Surrogate-model predictions

a Cmmm BiTi<sub>8</sub>O<sub>7</sub>(010)/P6<sub>3</sub>/mmc Ta<sub>2</sub>GaC(0001) junction was studied in ML-predicted r²SCAN+rVV10, where its work of separation (WoS) equals 3.53 J m-2.
an I4<sub>1</sub>/amd Sn(100)/Fm-3m TbTe(100) junction was studied in ML-predicted r²SCAN+rVV10, where its work of separation (WoS) equals 0.94 J m-2.
Within ML-predicted r²SCAN+rVV10, Ni(001)/scheelite-structured LiYF<sub>4</sub>(112) (remark: this method failed a lab check: a work of adhesion's change between two substrates) is found to have an interfacial cleavage energy of 0.69 J m-2.
a P6<sub>3</sub>/mmc V<sub>2</sub>GaC(0001)/Fd-3m YRh<sub>2</sub>(111) junction was studied in ML-predicted r²SCAN+rVV10, where its work of separation (WoS) equals 3.55 J m-2.
Within ML-predicted r²SCAN+rVV10, a Fm-3m Pt(110)/R-3m KYS<sub>2</sub>(10-14) junction (remark: this method failed a lab check: work of separation) is found to have a work of separation (WoS) of 2.07 J m-2.
Within ML-predicted r²SCAN+rVV10, an Im-3m Ta(100)/Cmcm TiSi<sub>2</sub>(021) junction is found to have a work of separation (WoS) of 4.28 J m-2.
a Cmcm ZrGe<sub>2</sub>(010)/Pm-3m CsPbCl<sub>3</sub>(110) junction was studied in ML-predicted r²SCAN+rVV10 (remark: this method failed a lab check: work of separation), where its work of separation (WoS) equals 0.67 J m-2.
Within ML-predicted r²SCAN+rVV10, a Fm-3m La(110)/Fm-3m CaS(100) junction (remark: this method failed a lab check: work of separation) is found to have a work of separation (WoS) of 0.96 J m-2.
a P2<sub>1</sub>/c LaTaO<sub>4</sub>(100)/Pnma CaTiO<sub>3</sub>(100) junction was studied in ML-predicted r²SCAN+rVV10, where its work of separation (WoS) equals 1.17 J m-2.
a Fm-3m VN(100)/Pnma Ni<sub>3</sub>B(010) junction was studied in ML-predicted r²SCAN+rVV10, where its work of separation (WoS) equals 3.06 J m-2.
an I4/mcm W<sub>2</sub>B(001)/Pm-3m SrTiO<sub>3</sub>(100) junction was studied in ML-predicted r²SCAN+rVV10 (remark: this method failed a lab check: work of separation), where its work of separation (WoS) equals 4.01 J m-2.
Within ML-predicted r²SCAN+rVV10, a P6<sub>3</sub>/mmc NiSb(10-10)/C2/c LiTa<sub>3</sub>O<sub>8</sub>(010) junction (remark: this method failed a lab check: work of separation) is found to have a work of separation (WoS) of 0.46 J m-2.